{"formula": "orthorhombic Sc₃Pt₅Si₂", "sg": "Pmmn, orthorhombic", "xc": "ML-DFT-r2SCAN", "cohesive energy with spin-orbit coupling [eV/atom]": 5.93}
{"formula": "I4/mmm Y2BiO2(001) on Pm-3m Mg3NF3(100)", "xc": "ML-r2SCAN+rVV10", "shortest distance across [Å]": 2.51}